Estimates from a network trained on simulations for known or invented materials (not calculations).

Calculations on O2AgFe3Au4 (P-4m2, #115) with ML-r²SCAN yield a plasma frequency of 3.57 eV.
Calculations on Au6Sr2Ge (Fm-3m, #225) with ML-r²SCAN yield a plasma frequency of 5.42 eV.
Calculations on AlAg3Sr3 (Cmcm, #63) with ML-r²SCAN yield a plasma frequency of 2.77 eV.
With ML-r²SCAN, we obtain for BiPtTe (P3m1) a plasma frequency of 6.03 eV.
Calculations on Y8IrSi3Te4 (R-3m) with ML-r2SCAN+rVV10 yield a plasma frequency of 2.02 eV.
With ML-r2SCAN+rVV10, from the Fermi surface, we obtain for Ga2Ni9Te (P4/mmm, #123) a mean intraband plasma frequency of 2.11 eV.
Calculations on Ru2TaSc (Fm-3m, #225) with ML-r2SCAN+rVV10 yield a plasma frequency of 3.13 eV.
Calculations on Zr2Sc2CuPIr2 (P-4m2, #115) with ML-r²SCAN yield a plasma frequency of 3.41 eV.
Calculations on TlPdYb (P-62m, #189) with ML-r²SCAN yield a plasma frequency of 3.14 eV.
With ML-r²SCAN, we obtain for YCu8Pt4 (I4/mmm) a plasma frequency of 4.57 eV.
Calculations on HfPdSc (Cmcm, #63) with ML-r²SCAN yield a plasma frequency of 3.51 eV.
Calculations on RhCa2Ge2 (C2/m, #12) with ML-r²SCAN yield a plasma frequency of 2.93 eV.
With ML-r²SCAN, we obtain for HfTaPd (P4/nmm) a plasma frequency of 4.57 eV.
With ML-r²SCAN, we obtain for Eu5Ta4B6Rh10C5 (Cm) a plasma frequency of 1.76 eV.
Calculations on CoMnCaP2 (I-4m2, #119) with ML-r²SCAN yield a plasma frequency of 2.71 eV.
Calculations on Y15Nb4Si9BC (Cmmm) with ML-r²SCAN yield a plasma frequency of 1.62 eV.
With ML-r2SCAN+rVV10, we obtain for Ta7TcNi8Se16 (P21/c) a plasma frequency of 0.89 eV.
With ML-r2SCAN+rVV10, from the Fermi surface, we obtain for Ni7SnSb8As7Rh (I4/mmm, #139) a mean intraband plasma frequency of 3.68 eV.
With ML-r²SCAN, we obtain for Hf2Nb2Sc (P4/mbm, #127) a plasma frequency of 3.53 eV.
With ML-r²SCAN, we obtain for La2Mn2Si3MoPd4 (P42/mmc) a plasma frequency of 2.18 eV.
Calculations on Ni2O5P (Pnma, #62) with ML-r2SCAN+U yield a plasma frequency of 0.75 eV.
Calculations on Os4BaSb12 skutterudite with ML-r²SCAN yield a plasma frequency of 1.88 eV.
Calculations on RhCoYGe2 (I-4m2, #119) with ML-r²SCAN yield a plasma frequency of 3.51 eV.
With ML-r2SCAN+rVV10, we obtain for InRb6S4 (P6_3mc, #186) a plasma frequency of 0.92 eV.